Output of a DFT surrogate for possibly hypothetical materials (not calculations).

With ML-DFT (r2SCAN), we obtain for BaIn2Bi in Cmcm, orthorhombic an electrical resistivity at 300 K of 60 micro-ohm cm. With ML-r²SCAN+rVV10, we obtain for ZnIn3PSe4 in P1, triclinic a bulk elastic modulus of 40.1 GPa. With ML-r²SCAN+rVV10 with HSE06 band edges, we obtain for chromium(110)/Si-ended lanthanum oxyorthosilicate (010) an electron Schottky barrier of 1.84 eV. With ML-DFT (r2SCAN), we obtain for the Al–La antisite pair in La5Al3N in P63/mcm, hexagonal (charge: 0) a swap energy ΔE_swap for two nearby atoms of 1.79 eV. With ML-DFT (r2SCAN), we obtain for non-crystalline ZnO–HfO2–SnO2 (84 mol% ZnO, 8 mol% HfO2, 8 mol% SnO2) (remark: a learned potential made the glass) a static dielectric constant ε0 of 13.9. With ML-DFT (r2SCAN), we obtain for InSr3MoO6 in C2/c, monoclinic a bulk elastic modulus of 117 GPa. With ML-DFT (r2SCAN), we obtain for a (001)-oriented surface of Ra2AuGdO4 in P4/mmm, tetragonal a surface energy per unit area of 0.87 J/m2. Calculations on the interface between amorphous P0.9Sr0.1O2.35 and single-layer molybdenum diselenide with ML-r²SCAN with hybrid band edges (remark: a learned potential made the glass; this method failed a lab check) yield a conduction band offset (P0.9Sr0.1O2.35 relative to MoSe2) of 2.33 eV. With ML-hybrid DFT (HSE06), we obtain for Zr replacing Y (Zr_Y) in Y3Al5O12 in Ia-3d, cubic (remark: further charges may be stable) an acceptor ionization energy (-/0) of 6.28 eV. Calculations on amorphous Fe80Si11In9 oxide with ML-r²SCAN+rVV10 (remark: a learned potential made the glass) yield a ΔEf of -2.16 eV atom⁻¹. Calculations on HoPd2Sn in I4/mcm with ML-DFT (r2SCAN) (remark: without LO-TO splitting) yield a top zone-centre optical mode of 172 cm⁻¹. With ML-r²SCAN+rVV10, we obtain for non-crystalline HfO2-SnO2 (molar ratio 95:5) (remark: a learned potential made the glass) a ΔEf of -3.63 eV atom⁻¹. Calculations on a (111)-oriented surface of Na4Pu3UAl4SeS16 in P1, triclinic with ML-r²SCAN+rVV10 yield a surface energy per unit area of 0.51 J/m2. With ML-r²SCAN+rVV10, we obtain for BaLa2O2F4 in P-1, triclinic a predicted band gap Eg of 4.95 eV. With ML-DFT (r2SCAN), we obtain for an isolated Sb solute atom in Co in P63/mmc, hexagonal an enthalpy of solution from the pure element of 0.74 eV. Calculations on Ag4Sb6S11 in P3m1 with ML-evGW0 yield a predicted band gap Eg of 1.12 eV.